Surrogate-model predictions

compound  space group  system  theory  binding energy (positive if they attract) (S_N(0) + vanadium_i(0) → S_N–vanadium_i(0)) [eV]
β-trisilicon tetranitride  P6_3/m, #176  S substitutional on N next to the vanadium interstitial  ML-hybrid DFT (HSE06)  1.53